Estimated by a model fitted to DFT

Crystal; Theory; Remark; Interfacial work of separation [J/m2]
cubic Cu3Au(100) grown on tetragonal LaOCl(001); ML-estimated r²SCAN+rVV10; this method failed a lab check: work of separation; 0.5
hexagonal Ta2AlC(0001) grown on trigonal Ti3O(10-10); ML-estimated r²SCAN+rVV10; -; 4.26
fcc Al(110) grown on cubic InSb(110); ML-estimated r²SCAN+rVV10; this method failed a lab check: work of separation; 0.88
P63/mmc AuSn(10-10) on C2/m Nb2Se(001); ML-estimated r²SCAN+rVV10; -; 1.01